1. non-crystalline Y₂O₃-doped TiO₂ (7.5 mol% Y₂O₃): ML-r2SCAN+rVV10 (remark: a learned potential made the glass) average cation CN 5.90
2. HgAlPSe (R3m), (11-20)-oriented surface: ML-r2SCAN+rVV10 predicted surface electronic gap 1.15 eV